Estimates, from a fitted model

ML-estimated thermal conductivity [W/(m K)]
LaNi4P12 | 7.9
Li0.76AlAg0.24Se2 | 1.43
Zn0.9Ga0.08P0.1S0.92 | 4.43
Ca3Ba2Ta4O15 | 1.60
Cu0.68Ag0.204Na0.096InTe2 | 1.31
Cr3Si3Se10 | 2.09
Cd0.6Sr0.4F2 | 1.95
Bi4Cs7Te8 | 0.403
tetragonal NaRbSe (#129) | 1.27
NaVSeO5 | 1.93
ErYbO3 | 3.73
TiSbRh | 14.3
rhombohedral KScSe2 (#166) | 2.82
Ca(HTe)2 | 3.03
Si0.36Ge0.64 | 58
Bi2SSe2 | 1.07
Li2CuW1.6Mo0.4O8 | 2.55
MgGePAs | 9.7
Li0.87Ag0.13InSe2 | 2.18
Ge3As2S3 | 3.97
SrNd2CuO5 | 2.29
trigonal BaMg2As2 (#164) | 4.95
HfMoSb | 10.1
Ca2ZnP2 | 3.09
LaCo4P12 | 9.0
BaK2SnSe4 | 0.92
PrGe3ClO7 | 2.42
Nb1.0976Pt0.0224Rh0.98Ta0.9 | 11.6
Ag6TlP4 | 7.0
BaAl2GeS6 | 1.01
PrNi2PGe | 18.3
CdCl | 1.27